Output of a DFT surrogate for materials that may not exist.

[ML-r²SCAN] Ag2CoFeRh2Zn2 in P21: bulk modulus K = 152 GPa
[ML-HSE] F5NO17S4Zr3 in P1: estimated bandgap energy = 3.45 eV
[ML-r²SCAN] Nb2NiRh2 in C2/m (remark: without LO-TO splitting): top zone-centre optical mode = 243 cm-1
[ML-r²SCAN with HSE06 band edges] AgCs2F6Sc in Fm-3m, F vacancy defect (VF) (remark: further charges may be stable): acceptor level (1-/0) above Ev = 4.50 eV
[ML-r²SCAN] a-Ge15Sb10S75 (remark: a learned potential made the glass): ε(0) = 7.8
[ML-r²SCAN+rVV10 with HSE06 band edges] Pt2Si(101) (I4/mmm)/CaZrO3(100) (Pnma) interface (remark: this method failed a lab check): electron injection barrier = 2.22 eV
[ML-r²SCAN] CaScZn2 in P4/mmm, (001) surface: surface formation energy = 0.97 J m-2
[ML-r²SCAN with hybrid band edges] La0.8Ga0.2O1.09N0.27/InAs interface (remark: a learned potential made the glass; this method failed a lab check): conduction band discontinuity (barrier for electrons) = 2.62 eV